Q: What does ML-r²SCAN give for SrCaLaFeO6 (Pc)?
A: The conduction-band effective mass is 4.5 m₀.

Task: estimate the ML-HSE result for rhombohedral Sr2EuV2O8 (10-17) (R-3m) (from the bulk band edges).
Answer: IP 4.34 eV

Task: estimate the ML-r²SCAN result for orthorhombic CaPd2Al5 (Immm).
Answer: ħω_p 5.31 eV

Task: estimate the ML-HSE06+SOC result for an AlGaAs (Al content 31.25%)/AlAsP (P content 81.25%) heterostructure on AlP(110) (remark: this method failed a lab check).
Answer: valence band offset Ev(Al0.3125Ga0.6875As) − Ev(AlAs0.1875P0.8125) 1.02 eV

Task: estimate the ML-r²SCAN, quasi-harmonic to first order result for orthorhombic FeCuPb (Pmma).
Answer: direction-averaged linear expansion coefficient αL(300 K) computed with the r2SCAN functional 19.7 10⁻⁶/K

Task: estimate the ML-r²SCAN result for orthorhombic KScCdS3 (010) (Cmcm).
Answer: IP 3.49 eV

Q: What does ML-r²SCAN give for rhombohedral Ca2Hf3O8 (R-3m) (temperature: 300)?
A: The κL (avg., isotopically pure, 300 K, r2SCAN-BTE) is 8.8 W/(m·K).

Q: What does ML-r²SCAN+rVV10 with HSE06 band edges give for the iron(110)–1L zirconium nitride chloride interface (remark: this method failed a lab check)?
A: The Schottky barrier height for electrons is 0.07 eV.

Q: What does ML-r²SCAN give for monoclinic Ba2Co2P2N (C2/m)?
A: The estimated E_gap is 0.00 eV.

Q: What does ML-r²SCAN, quasi-harmonic to first order give for KAlTiO4 (P21/c)?
A: The direction-averaged linear expansion coefficient αL(300 K) computed with the r2SCAN functional is 11.1 10⁻⁶/K.

Task: estimate the ML-HSE result for P8Se9 (R-3m).
Answer: estimated E_gap 0.73 eV

Q: What does ML-r²SCAN+rVV10 with HSE06 band edges give for I41/a CaMoO4(001) on I-42d CaGeN2(001)?
A: The valence band offset Ev(CaMoO4) − Ev(CaGeN2) is -2.52 eV.